Approximate values: calculated results with some random noise added.

Note that the approximate DFT (r2SCAN) segregation energy (from the interior of Ge) for interstitial O at the Ge/Si(001) interface (0.84 x 10^14 cm^-2) (remark: a nearly equal site gives another shift) is about -1.7 eV.
Going by approximate DFT (r2SCAN), the shift of the band offsets (In0.5Al0.5P less In0.5Ga0.5P) for N in place of P at the interface of In0.5Al0.5P on In0.5Ga0.5P(001) (0.78×10¹⁴ per cm²) should be 0.0 eV.
Modelling Be substituting for Ga or In at the In0.5Ga0.5As/InP(001) interface (0.72 x 10^14 cm^-2) with approximate DFT (r2SCAN), one finds that the segregation energy (from the interior of In0.5Ga0.5As) is 0.00 eV.
Estimated shift of the electron barrier for As substituting for Ge in plane 4 (site 3, 1 Ge and 3 Si neighbors) at the a-Ti0.50(Si,Ge)0.50/Si0.5Ge0.5 interface, sample 2 (approximate r²SCAN (VASP, unrelaxed, k points: 8)): -0.5 eV.
